# Estimates from a network trained on simulations for possibly hypothetical materials (not simulated directly)

Calculations on cubic Mg$_2$GeO$_4$ (111) with a hexagonal Ti$_2$AlC (0001) overlayer with ML-r2SCAN+rVV10 with HSE06 band edges (remark: this method failed a lab check) yield an electron barrier of 0.94 eV.
With ML-r2SCAN+rVV10 with HSE06 band edges, we obtain for monoclinic TaON (100) with an orthorhombic Ti$_6$Ge$_5$ (010) overlayer (remark: this method failed a lab check) an electron barrier of 0.36 eV.
Calculations on orthorhombic YF$_3$ (010) with a tetragonal Gd$_2$BiO$_2$ (001) overlayer with ML-r2SCAN+rVV10 with HSE06 band edges (remark: this method failed a lab check; 4f levels left out) yield an electron barrier of 2.88 eV.
With ML-r2SCAN+rVV10 with HSE06 band edges, we obtain for hexagonal InN (11$\bar{2}$0) with a cubic FeCo (110) overlayer (remark: this method failed a lab check) an electron barrier of -0.76 eV.